BaCa$_{2}$In$_{2}$As$_{4}$ (C2/m) was studied in ML-r2SCAN+rVV10, where its hole mass equals 0.49 m0.
Within ML-r2SCAN+rVV10, C$_{17}$H$_{13}$N$_{3}$O (P-1) is found to have a hole mass of 8.2 m0.
Within ML-r2SCAN+rVV10, ordered ZnTe$_{0.5}$S$_{0.5}$ (Cm) is found to have a hole mass of 0.48 m0.
Hf2ScSnAsO9 (P21/c) was studied in ML-DFT-r2SCAN, where its hole mass equals 3.6 m0.
Within ML-r2SCAN+rVV10, Rb$_{2}$MoSe$_{4}$S (Pnma) is found to have a hole mass of 2.49 m0.
Within ML-r2SCAN+rVV10, K2Zr2Tl2Te3Se3 (C2/m) is found to have a hole mass of 0.37 m0.
Within ML-r2SCAN+rVV10, C$_{6}$H$_{12}$BO$_{4}$N$_{2}$Br (P1) is found to have a hole mass of 8.4 m0.
Within ML-DFT-r2SCAN, ZnCrTeO$_{6}$ (P-31c) is found to have a hole mass of 4.6 m0.
Si$_{21}$H$_{17}$ClFI$_{3}$O$_{2}$ (P1) was studied in ML-r2SCAN+rVV10, where its hole mass equals 2.66 m0.
Within ML-DFT-r2SCAN, Ag3InF6 (R-3c) is found to have a hole mass of 11.9 m0.
Within ML-r2SCAN+rVV10, C15H14CuIN6O2 (P-1) is found to have a hole mass of 11.6 m0.
Within ML-r2SCAN+rVV10, Cs3ScSb2 (Ibam) is found to have a hole mass of 0.69 m0.